Within ML-r²SCAN+rVV10 and r²SCAN, Li2CdSiTeSe3 in Cm is found to have a maximum thin-film energy harvesting figure of merit of 0.72 GPa.

PdCu2Ga4 in I4/mmm was studied in ML-r²SCAN, where its optical reflectivity R at 633 nm equals 67.2 %.

BaTi(PO4)2 in C2/m was studied in ML-r²SCAN+U, where its maximum phonon frequency equals 1231 cm⁻¹.

Within ML-r²SCAN, Gd2Ba2GeO7 in P-421m is found to have a gap to the next-higher conduction band in the same spin channel of 0.22 eV.

La3ZnTiS7 in P63 was studied in ML-r²SCAN, where its r2SCAN band gap without spin-orbit coupling equals 0.49 eV.

Within ML-r²SCAN+U, ZnVF6 in Fm-3m is found to have an energy of the lowest non-ferromagnetic order relative to the ferromagnetic state of -1 meV per magnetic atom.

SmCdO2Cl in P21/m was studied in ML-r²SCAN+rVV10, where its second-order elastic constant C11 equals 110 GPa.

Within ML-r²SCAN+rVV10, TlGaSe2 in I4/mcm is found to have a first moment of the normalized phonon density of states of 120 cm⁻¹.

Within ML-r²SCAN, BaHfSi3O9 in P-6c2 is found to have a highest longitudinal piezoelectric coefficient g of 18 mV m/N.

Within ML-r²SCAN, Mg2IrBi2 in C2/m is found to have an ε″ (interband, 1.5 eV) of 17.9.

Within ML-HSE06+SOC, In0.375Ga0.625As0.4375Sb0.5625/In0.5625Al0.4375Sb on Al0.9375Ga0.0625Sb(001) is found to have a predicted E_g(In0.5625Al0.4375Sb) of 0.91 eV.

Mo on c-BN(001) was studied in ML-r²SCAN with HSE06 band edges (remark: this method failed a lab check), where its p-SBH equals 2.47 eV.

BiNb4S8 in P63/mmc was studied in ML-r²SCAN, where its ρλ product along the least favorable axis equals 197 ×10⁻¹⁶ Ω m².

Within ML-r²SCAN+U shifted to the HSE06 gap, AlGe2VF6 in P1 is found to have a static refractive index n(0) of 1.78.

Within ML-r²SCAN, Nb4SiN2P in P-6m2 is found to have a L* value of 80.3.

Within ML-r²SCAN+SOC, Rb2Ca2Zn2As3F7 in P-1 is found to have a r2SCAN-calculated gap including spin-orbit effects of 0.98 eV.

Within ML-r²SCAN+SOC, CrH4C4O6 in C2/c is found to have a valence-band spin-splitting energy of 0.00 meV.

Within ML-r²SCAN+SOC, delta-LiAlO2 is found to have a coefficient α of the linear-in-k spin splitting in the conduction band of 0.0000 eV Å.

ZrRu in Pm-3m was studied in ML-r²SCAN, where its Fermi-level spin polarization magnitude equals 4.7 %.

Within ML-r²SCAN+rVV10 shifted to the HSE06 gap, S12H12N4O4Mg in P-1 is found to have a static refractive index n(0) of 1.90.

NbSi4HgAs3Ir in F-43m was studied in ML-r²SCAN, where its elastic modulus (E) equals 116 GPa.

Ag7B8Au in R-3m was studied in ML-r²SCAN, where its ω_p,max equals 4.00 eV.

Ag9Sn3PdAu3 in Imm2 was studied in ML-r²SCAN, where its width of the energy range where the principal components of Re ε differ in sign equals 0.000 eV.

Ta4V3Co in Pmmm was studied in ML-r²SCAN, where its imaginary relative permittivity (2nk) at 633 nm equals 22.4.